Properties predicted by machine learning for materials that may not exist (not simulated directly).

[ML-r2SCAN+rVV10] ordered BaSe0.5S0.5 in Pnna: average lattice thermal conductivity κ_L at 300 K without isotope scattering (Boltzmann transport equation, r2SCAN) = 3.8 W m⁻¹ K⁻¹
[ML-r2SCAN] ZnLi2O4 in R3m, at 300 kelvin: isotope-pure lattice thermal conductivity (LTC) = 4.7 W m⁻¹ K⁻¹